Machine-learning estimates, not calculations

polar orthorhombic hafnia (Pca21, #29), Fe–Ti defect pair (Fe_Hf–Ti_Hf)
functional: ML-HSE06
remark: shallow levels aren't counted
ε(−3/−4) − E_v: 5.51 eV